# Estimates from a network trained on simulations for known or invented materials

compound  space group  case  theory  remark  result
C13H13F2IN2  P-1  -  ML-r2SCAN+rVV10  -  estimated band gap 3.28 eV
CuGaMoO5  C2/m  -  ML-r²SCAN  -  εs 18.0
trigonal Nb4O9Sc2  No. 165  -  ML-r²SCAN  -  ΔHf -3.00 eV atom⁻¹
tetragonal CaTe4Zn3  No. 115  (114) surface plane  ML-r2SCAN+rVV10  -  surface energy 0.39 J m⁻²
triclinic Ag4Mg6Rh8Sn4Sr  No. 1  (201) surface plane  an ML model of the study of adsorption in HSE06+D4 (starting from r2SCAN's structures)  -  adsorption energy of hydrogen from HSE06 with the D4 dispersion correction -0.89 eV
orthorhombic In3Mg3Sc4  No. 64  -  ML-r²SCAN  -  ΔHf -0.32 eV atom⁻¹
tetragonal ordered Al0.5Ga0.5Sb  No. 115  (001) surface plane  ML-r2SCAN+rVV10  -  surface energy 0.82 J m⁻²
orthorhombic CaIn4W2  No. 65  -  ML-r²SCAN  -  estimated band gap 0.00 eV
Hf2Mn3Ge  P63/mmc  (10-12) surface  an ML model of the study of adsorption in HSE06 (starting from r2SCAN's structures)  -  ΔE_ads(CO) at the HSE06 level -2.63 eV
Ca13Cu2SiSn3Te2S17  P-3  -  ML-r²SCAN  -  bulk elastic modulus 50.8 GPa
non-crystalline Ti21Zr8.3Si4O66.7  -  -  ML-r2SCAN with HSE06's shift  a learned potential made the glass; this method failed a lab check  estimated Tauc gap energy ET 4.18 eV
orthorhombic CNSiY  No. 31  interstitial Cu atom (Cu_i)  an ML model of the study of a defect (r2SCAN, against HSE06's band edges, with one trapped carrier's self-interaction removed)  further charges may be stable  ΔHf of the defect at EF = E_VBM + Eg/2 in its most favorable growth limit 3.03 eV
junction between Al0.4375Ga0.5625As and In0.5Ga0.5P grown on GaAs(110)  -  -  ML-HSE06+SOC  this method failed a lab check  barrier height for electrons going from Al0.4375Ga0.5625As to In0.5Ga0.5P -0.19 eV
titanium monosilicide on an a-HfO2 substrate  -  -  ML-r²SCAN  a learned potential made the glass  work of separation with slabs frozen at the interface geometry 2.34 J m⁻²
orthorhombic CuPbS3Y  No. 62  -  ML-r2SCAN+rVV10  -  bulk elastic modulus 64 GPa
NdBi2O4Cl  Imm2  -  ML-r2SCAN+U  without LO-TO splitting  top zone-centre optical mode 534 cm⁻¹